Machine-learning estimates, not calculations

{"compound": "SiC", "space_group": "F-43m", "system": "P interstitial in the +5 charge state, 3C", "method": "ML-r2SCAN", "long-range migration barrier [eV]": 3.66}
{"compound": "baddeleyite-type HfO2", "system": "nearest-neighbor pair of interstitial Co and Zr at a Hf site", "method": "ML-estimated HSE06", "pair binding energy for a Fermi level at mid-gap [eV]": 0.03}
{"compound": "Al2O3", "system": "Nb atom at an interstitial site in charge state +4, θ-phase", "method": "surrogate r2SCAN", "diffusion barrier [eV]": 1.77}
{"compound": "tetragonal ZrO2", "system": "As interstitial with charge +3", "method": "surrogate r2SCAN", "migration barrier [eV]": 1.86}
{"compound": "silicon", "system": "S_Si substitutional defect directly beside the Cr interstitial", "method": "ML-predicted HSE06", "binding energy of the neutral pair [eV]": 1.4}